Approximate values from a learned model for real and hypothetical materials (not calculations)

formula & space group & theory & remark & result \\
\hline
amorphous Fe57Ni20In23 & - & ML-r2SCAN & a learned potential made the glass & formation energy 0.14 eV/atom \\
a-ZnO-Y$_2$O$_3$-ZrO$_2$ (molar ratio 74.4:16.3:9.3) & - & ML-r2SCAN+rVV10 & a learned potential made the glass & Young's modulus 99 GPa \\
Fr2ThBr6 & Fm-3m & ML-r2SCAN+U+rVV10 & - & shear modulus 7.1 GPa \\
Ta3Y on amorphous HfSiO4 & - & ML-r2SCAN & a learned potential made the glass & unrelaxed work of separation 2.44 J/m² \\
TiSnAs & P4/nmm & ML-r2SCAN+rVV10 & - & bulk modulus 103 GPa \\
largely disordered AlBa on amorphous ZrO2 & - & ML-r2SCAN & a learned potential made the glass; this method failed a lab check & effective work function 3.52 eV \\
orthorhombic Sr$_5$Rh & Pnma, No. 62 & ML-HSE06 & - & estimated band gap 0.00 eV \\
NiAl(110) on ZnO(11−20) (wurtzite structure) & - & ML-r2SCAN+rVV10 with HSE06 band edges & - & electron barrier -0.07 eV \\
AlN(0001)–Hf$_5$Si$_3$ interface & - & ML-r2SCAN & - & interface energy 2.11 J/m² \\
P21/c Co2Al9(001) on P-3m1 CaMg2Sb2(0001) & - & ML-r2SCAN+rVV10 & this method failed a lab check & work of separation 1.37 J/m² \\
cubic Ti$_2$FeIr & Fm$\bar{3}$m, No. 225 & ML-r2SCAN & - & shear modulus 84 GPa \\
Cs2O & Fm-3m & ML-HSE06 & - & electronic permittivity 3.55 \\